Q: What does ML-r²SCAN+rVV10 give for amorphous Sb69Si18W13 oxide (remark: a learned potential made the glass)?
A: The per-atom formation energy is -1.77 eV atom⁻¹.

Task: estimate the ML-r²SCAN result for Hf2ZrTiWC5 (P1).
Answer: ΔEf -0.83 eV atom⁻¹

Task: estimate the ML-r²SCAN+rVV10 result for the V(110)/BeO(11−20) interface (remark: this method failed a lab check).
Answer: work of separation W_sep 1.32 J/m²

Task: estimate the ML-r²SCAN+rVV10 with HSE06 band edges result for the Au(110)/Li3TaO4(001) interface (remark: this method failed a lab check).
Answer: n-type Schottky barrier 2.70 eV

Task: estimate the ML-r²SCAN with HSE06 band edges result for a zinc interstitial defect in SrMg2P2 (P-3m1, #164) (defect formation energy minimized over growth conditions) (remark: further charges may be stable).
Answer: formation energy (EF = Eg/2) 1.51 eV

Task: estimate the ML-r²SCAN+rVV10 with HSE06 band edges result for the YAg(110)/AgInTe2(110) interface (remark: this method failed a lab check).
Answer: n-type Schottky barrier -0.06 eV

Task: estimate the ML model of a dielectric-dependent hybrid+SOC result for AgNbO3/LaAlxSc1−xO3 (x = 0.5) on a (001) GdScO3 substrate (remark: this method failed a lab check).
Answer: valence band offset ΔEv (positive if lower in LaAl0.5Sc0.5O3) 0.91 eV

Task: estimate the ML-HSE06+SOC result for GaSb/InxAl1−xSb (x = 0.0625) on a (001) InP substrate (remark: this method failed a lab check).
Answer: conduction band offset ΔEc (positive if lower in GaSb) -0.08 eV

Task: estimate the ML-r²SCAN result for the (10-10) face of LiMgNb3O6 (P6322, #182).
Answer: VBM depth below vacuum 3.38 eV

Task: estimate the ML-r²SCAN+rVV10 with HSE06 band edges result for the ScSb(100)/BaZrN2(001) interface (remark: this method failed a lab check).
Answer: n-type Schottky barrier 0.81 eV

Task: estimate the ML model of a dielectric-dependent hybrid+SOC result for BiScO3/SrZrxHf1−xO3 (x = 0.75) on a (001) GdScO3 substrate (remark: this method failed a lab check).
Answer: valence band offset ΔEv (positive if lower in SrZr0.75Hf0.25O3) 1.32 eV

Q: What does ML-r²SCAN give for MgSc2Ni4Ir8Rh (Pmn21, #31)?
A: The predicted band gap is 0.00 eV.

Q: What does ML-r²SCAN+rVV10 give for Sr4IrCuPt2 (P-6m2, #187)?
A: The shear modulus G is 14.7 GPa.

Task: estimate the ML-r²SCAN with HSE06 band edges result for Pd on S's site in Mg3HgS4 (P-43m) (in the growth that favours it most) (remark: further charges may be stable).
Answer: formation energy (EF = Eg/2) 3.14 eV

Task: estimate the ML model of a dielectric-dependent hybrid+SOC result for PbTiO3/BiAlxGa1−xO3 (x = 0.5) on a (001) CaZr0.5Ti0.5O3 substrate (remark: this method failed a lab check).
Answer: conduction band offset ΔEc (positive if lower in PbTiO3) 0.33 eV

Q: What does ML-r²SCAN give for Ba7PdAu3 (Cm)?
A: The Drude plasma frequency is 1.72 eV.